{"formula": "PdCu6Zn2", "sg": "#12", "xc": "ML-r²SCAN", "electron-phonon resistivity at 300 K [μΩ-cm]": 4.01}
{"formula": "Au2AgPd", "sg": "#14", "xc": "ML-r²SCAN", "plasma frequency [eV]": 6.25}